Estimates from a network trained on simulations.

Within ML-r2SCAN+rVV10, a silver(111)/aluminum nitride (0001)A stack is found to have a shortest film–substrate distance of 2.29 Å.

a magnesium chloride (0001)/cobalt monosilicide (110) stack was studied in ML-r2SCAN+rVV10, where its shortest film–substrate distance equals 3.36 Å.

a Ca₂PI(0001)/strontium hafnate (001) stack was studied in ML-r2SCAN+rVV10, where its shortest film–substrate distance equals 3.09 Å.

Within ML-r2SCAN+rVV10, an indium(110)/magnesium indium sulfide (100) stack is found to have a shortest film–substrate distance of 2.62 Å.

P42/nmc HfO2(100) on Fm-3m LaN(100), fit 2 was studied in ML-r2SCAN+rVV10, where its shortest film–substrate distance equals 2.15 Å.

a nickel antimonide (101̄0)/RbErS₂(101̄4) stack, fit 2 was studied in ML-r2SCAN+rVV10, where its shortest film–substrate distance equals 2.63 Å.

an aluminum(111)/Na₂HgO₂(110) stack was studied in ML-r2SCAN+rVV10, where its shortest film–substrate distance equals 1.76 Å.

a hafnium(101̄0)/germanium selenide (001) stack was studied in ML-r2SCAN+rVV10, where its shortest film–substrate distance equals 2.59 Å.

a tungsten mononitride (101̄0)/silicon(100) stack was studied in ML-r2SCAN+rVV10, where its shortest film–substrate distance equals 1.83 Å.

Fm-3m Ag(111) on P4/mmm FePt(001) was studied in ML-r2SCAN+rVV10, where its shortest film–substrate distance equals 2.72 Å.

Within ML-r2SCAN+rVV10, a cadmium oxide (100)/Ga₂AsP(100) [zincblende (110)] stack is found to have a shortest film–substrate distance of 1.90 Å.

a TiAlN₂(001) [rock salt (100)]/cadmium cyanamide (011̄2) stack, fit 2 was studied in ML-r2SCAN+rVV10, where its shortest film–substrate distance equals 2.01 Å.

F-43m TiPtSn(110) on P-4m2 InGaSb2(001) [zincblende (100)] was studied in ML-r2SCAN+rVV10, where its shortest film–substrate distance equals 2.62 Å.

Within ML-r2SCAN+rVV10, a thorium oxysulfide (001)/magnesium metagermanate (110) stack is found to have a shortest film–substrate distance of 2.37 Å.

Within ML-r2SCAN+rVV10, P-3m1 Ge2Sb2Te5(0001) on Cmcm Ta3N5(001) is found to have a shortest film–substrate distance of 3.03 Å.

Within ML-r2SCAN+rVV10, a lithium oxide (111)/AgYTe₂(101) stack is found to have a shortest film–substrate distance of 2.16 Å.

a BaMg₂Sb₂(0001)/barium antimonate (101̄1) stack was studied in ML-r2SCAN+rVV10, where its shortest film–substrate distance equals 1.89 Å.

Within ML-r2SCAN+rVV10, Fm-3m HoS(100) on P63/mmc Zr3Al3C5(0001) is found to have a shortest film–substrate distance of 2.55 Å.

P42/mnm RuO2(100) on P63/mmc Ti2AlC(0001) was studied in ML-r2SCAN+rVV10, where its shortest film–substrate distance equals 1.93 Å.

Within ML-r2SCAN+rVV10, a zirconium triselenide (001)/BaAu₂P₄(001) stack is found to have a shortest film–substrate distance of 2.42 Å.

a magnesium iodide (0001)/lead selenide (110) stack was studied in ML-r2SCAN+rVV10, where its shortest film–substrate distance equals 3.72 Å.

a potassium triselenide (010)/scandium monoselenide (100) stack was studied in ML-r2SCAN+rVV10, where its shortest film–substrate distance equals 2.62 Å.

Within ML-r2SCAN+rVV10, I4/mmm Sr2TiO4(001) on Pnma SrCaSn(001) is found to have a shortest film–substrate distance of 2.31 Å.

Within ML-r2SCAN+rVV10, a cadmium tin phosphide (110)/zinc telluride (110) stack is found to have a shortest film–substrate distance of 2.31 Å.